Within ML-r2SCAN+rVV10 with HSE06 band edges, Ni(001) on BaO-ended BaZrO3(001) (cubic perovskite structure) is found to have an electron barrier of 1.62 eV.
the ZnTiO3(10−14) (ilmenite structure)–W(110) interface was studied in ML-r2SCAN+rVV10 with HSE06 band edges, where its electron barrier equals 1.16 eV.
Within ML-r2SCAN+rVV10 with HSE06 band edges, the PbF2(111) (fluorite structure)–CoAl(110) interface is found to have an electron barrier of 2.24 eV.
Within ML-r2SCAN+rVV10 with HSE06 band edges, the MgF2(110) (rutile structure)–Cu(001) interface is found to have an electron barrier of 2.80 eV.